Compound  Space group  Case  Theory  Remark  Defect formation energy for a midgap Fermi level, minimized over the allowed atomic chemical potentials [eV]
Zn₃Cd₁₂GeSe₁₆  I-43m, No. 217  Gaᵢ  an ML model of the study of a defect (r²SCAN, against HSE06's band edges)  further charges may be stable  1.57
GaZnAsS  R3m, No. 160  Ni_Ga  an ML model of the study of a defect (r²SCAN, against HSE06's band edges)  further charges may be stable  0.95